Estimates, from a fitted model

ML-estimated incompressibility [GPa]:
CaRu2Sb2 is 85
Ca2O3Zn is 114
Al5KS8 is 30.5
Fe2S3Sr is 45.7
K3MoO7PrSi is 68
BaH4O3 is 33.0
AsCuOs is 178
BHO6Se2 is 26.7
C4O14S3 is 12.5
Ni4O is 181
Ge2Ir2Tb is 161
Ag2Ba2CaO8Si2 is 91
GaHo3S6 is 78
FO4RhTe is 100
ScNb2Cd2ClO8 is 119
N2Ni is 208